Surrogate-model predictions

According to surrogate r2SCAN+rVV10, a film of cubic MgAg(100) on tetragonal Nb₃Si(100) has a work of separation of 2.43 J/m².
According to surrogate r2SCAN+rVV10, a film of tetragonal Dy₂O₂Te(103) on tetragonal AgAlS₂(101) has a work of separation of 0.83 J/m².
At the surrogate r2SCAN+rVV10 level, a film of cubic TmAu(110) on antiperovskite Ti₃AlN(110) shows a work of separation of 3.11 J/m².
At the surrogate r2SCAN+rVV10 level, a film of WC-type MoP(0001) on rhombohedral Bi₂GeTe₄(0001) (remark: this method failed a lab check: work of separation) shows a work of separation of 2.74 J/m².
At the surrogate r2SCAN+rVV10 level, a film of trigonal Pr₂O₂Se(0001) on trigonal Ac₂O₃(011̄1) shows a work of separation of 1.41 J/m².
According to surrogate r2SCAN+rVV10, R-3m KSmS2(0001) on I4/mmm Bi2O2Te(112) has a work of separation of 0.46 J/m².
According to surrogate r2SCAN+rVV10, a film of cubic TiN(100) on CsCl-type PrHg(110) has a work of separation of 1.41 J/m².
According to surrogate r2SCAN+rVV10, a film of trigonal La₂O₃(0001) on hexagonal Si₃N₄(112̄0) has a work of separation of 1.85 J/m².